Neural-network predictions for materials that may not exist (not calculations):

* Mg4TeSe2S (space group P-4m2): ML-r2SCAN+rVV10 and r2SCAN polaron binding energy for electrons 31 meV
* tetragonal Cd₄TeSeS₂ (space group #82): ML-r2SCAN+rVV10 and r2SCAN polaron binding energy for electrons 12 meV
* orthorhombic Mg₈AlAgHg₂S₁₂ (space group #41): ML-r2SCAN+rVV10 and r2SCAN polaron binding energy for electrons 42 meV
* MoH5Ge2PO3 (space group Cc): ML-r2SCAN+rVV10 and r2SCAN polaron binding energy for electrons 118 meV